# Estimates from a network trained on simulations (not calculations)

Within ML-DFT (r2SCAN), In in Co at 850 K is found to have a ΔG_seg at grain boundaries of -0.67 eV.
Within ML-DFT (r2SCAN), a single aluminum impurity atom in Ag (space group P6_3/mmc) is found to have a solution energy relative to the elemental solute of -0.16 eV.
Within ML-hybrid DFT (HSE06), CaLaCrTiO6 (space group Cm) is found to have an ion-clamped dielectric constant of 4.98.
Within an ML model of the study of adsorption in HSE06 (starting from r²SCAN's structures), the Ti4ZnC3(0001) surface (space group P6_3/mmc) is found to have a HSE06 ΔE_ads(S) of -3.79 eV.